Neural-network predictions for possibly hypothetical materials (not calculations).

ML-HSE predicts that triclinic Li5NaTe4Zn [#2] has an estimated bandgap energy of 2.96 eV. ML-HSE gives tetragonal Cd4S3Te [#121] an estimated bandgap energy of 1.74 eV. ML-HSE gives Li7VN4 [P-43m] an estimated bandgap energy of 3.54 eV. ML-HSE gives triclinic C15H9NO4S [#2] an estimated bandgap energy of 3.03 eV. an ML model of an optimally tuned hybrid with spin-orbit coupling gives monoclinic In2O7V2 [#12] an estimated bandgap energy of 2.00 eV. ML-HSE predicts that triclinic F6Li2NiPd [#2] has an estimated bandgap energy of 3.54 eV. ML-HSE gives monoclinic Ba2O8SrWZr [#8] an estimated bandgap energy of 3.92 eV. ML-HSE predicts that trigonal AlCuPd [#156] has an estimated bandgap energy of 0.00 eV. ML-HSE predicts that orthorhombic B2CaO5Sr [#61] has an estimated bandgap energy of 6.66 eV. ML-HSE gives Na2Ca3AgAuI12 [R-3m] an estimated bandgap energy of 0.87 eV. ML-HSE predicts that Ba3Sr2Ti4O13 [Cmcm] has an estimated bandgap energy of 3.36 eV. ML-HSE gives Na4ThS4 [C2/m] an estimated bandgap energy of 3.60 eV. ML-HSE predicts that trigonal As2SnSr [#156] has an estimated bandgap energy of 0.00 eV. ML-HSE gives tetragonal LaPtS [#109] an estimated bandgap energy of 0.00 eV. ML-HSEsol gives orthorhombic Na4SnTe4 [#41] an estimated bandgap energy of 1.76 eV. ML-GW (G0W0@r2SCAN) gives triclinic palladium disulfide [#2] an estimated bandgap energy of 1.05 eV. ML-HSE gives hexagonal C6DySc2Ti3 [#193] (remark: 4f levels left out) an estimated bandgap energy of 0.00 eV. ML-HSE predicts that tetragonal FeHf7O32Zr8 [#121] has an estimated bandgap energy of 2.35 eV. ML-HSE gives monoclinic AlGe8PaRe4 [#5] an estimated bandgap energy of 0.46 eV. ML-HSE predicts that monoclinic Cl8In2Sr [#12] has an estimated bandgap energy of 4.52 eV. ML-HSE predicts that monoclinic Ac2PaRb2S6 [#5] has an estimated bandgap energy of 2.45 eV. ML-HSE gives Cs2CN2 [Immm] an estimated bandgap energy of 3.67 eV. ML-evGW0 gives monoclinic Ag3GaSe4Sr [#15] an estimated bandgap energy of 1.55 eV. ML-HSE predicts that M'-type thulium tantalate (remark: 4f levels left out) has an estimated bandgap energy of 5.81 eV.